Machine-learning estimates, not calculations

crystal; functional; remark; work of separation [J/m²]
orthorhombic SrSi6N8(010)/hexagonal Sc2O2S(0001) stack; ML-estimated r²SCAN+rVV10; -; 2.14
orthorhombic YGe3(010)/hexagonal Be(0001) stack; ML-estimated r²SCAN+rVV10; -; 2.54
hcp Lu(0001)/tetragonal Fe2B(101) stack; ML-estimated r²SCAN+rVV10; -; 3.82
I4/mmm In(101) on P63/mmc CuScO2(10-10); ML-estimated r²SCAN+rVV10; this method failed a lab check: work of separation; 0.64
I4/mmm HfH2(112) on P4/mmm TiAl(101); ML-estimated r²SCAN+rVV10; -; 2.71
rhombohedral BaGeF6(10-10)/wurtzite CuI(10-10) stack; ML-estimated r²SCAN+rVV10; -; 0.21
cubic FeNi3(100)/tetragonal Ga2AsP(001) [zincblende (100)] stack; ML-estimated r²SCAN+rVV10; this method failed a lab check: work of separation; 3.29
orthorhombic Y4C5(010)/trigonal SiO2(01-11) stack; ML-estimated r²SCAN+rVV10; this method failed a lab check: work of separation; 2.81
Im-3m W(110) on I4/mmm La2BiO2(103); ML-estimated r²SCAN+rVV10; -; 1.95
I-42d MgSiAs2(101) on Fm-3m GeTe(100); ML-estimated r²SCAN+rVV10; -; 0.81
η′-Cu6Sn5(110)/B2 VTc(100) stack; ML-estimated r²SCAN+rVV10; -; 3.74
WSi2(101) (molybdenum disilicide type) covered by Sr(001); ML-estimated r²SCAN+rVV10; this method has passed no lab check, and failed one on pairs that react; 2.16
triclinic Ca2V2O7(001)/cubic TlBr(110) stack; ML-estimated r²SCAN+rVV10; -; 0.52
I-43d Sc4C3(110) on R-3m LaSb5O12(10-14); ML-estimated r²SCAN+rVV10; -; 3.54
I4/mmm La2BiO2(103) on I4/mmm Pt2Si(100); ML-estimated r²SCAN+rVV10; -; 1.71
marcasite-type NiSb2(010)/cubic SrPd2(100) stack; ML-estimated r²SCAN+rVV10; -; 1.97